# Output of a DFT surrogate for known or invented materials (not simulated directly)

SiVO4 (I4_1md) by ML-r2SCAN+U and HSE06 -> largest shear d 5.1 pC/N
Ta2Co2AlSb (I-42d) by ML-r2SCAN meta-GGA -> largest shear d 7.3 pC/N
Lu5Nd11O24 (P1) by ML-r2SCAN meta-GGA -> largest shear d 0.57 pC/N
Cs2LiAsO4 (Cmc2_1) by ML-r2SCAN meta-GGA -> largest shear d 5.8 pC/N
CaBiGaB2O7 (Cmm2) by ML-r2SCAN meta-GGA -> largest shear d 9.5 pC/N
Ac2Zn3CdTe4S3 (P1) by ML-r2SCAN+rVV10 and r2SCAN -> largest shear d 10.1 pC/N
TeS2 (P21) by ML-r2SCAN+rVV10 and r2SCAN -> largest shear d 108 pC/N
Li2Ga2Te3S (C2) by ML-r2SCAN+rVV10 and r2SCAN -> largest shear d 6.8 pC/N